{"formula": "InAl4N3", "sg": "P6_3/mmc", "xc": "ML-r2SCAN", "interband ε2 (2 eV)": 5.41}
{"formula": "Hf4GeSiC2", "sg": "P-6m2", "xc": "ML-r2SCAN", "interband ε2 (2 eV)": 18.2}
{"formula": "Mg6Zr2Ti2Ir12Pd", "sg": "P-3m1", "xc": "ML-r2SCAN", "interband ε2 (2 eV)": 23.1}
{"formula": "Ti12Si2Pd2Pb2N7", "sg": "P-4", "xc": "ML-r2SCAN", "interband ε2 (2 eV)": 19.4}
{"formula": "Si6Ga5Al", "sg": "C2/m", "xc": "ML-r2SCAN", "interband ε2 (2 eV)": 16.9}
{"formula": "VSi2Ni4Pd10", "sg": "Cm", "xc": "ML-r2SCAN", "interband ε2 (2 eV)": 24.6}
{"formula": "PtNi2", "sg": "Fm-3m", "xc": "ML-r2SCAN", "interband ε2 (2 eV)": 20.6}
{"formula": "ZrPt6Zn", "sg": "P4/mmm", "xc": "ML-r2SCAN", "interband ε2 (2 eV)": 32.1}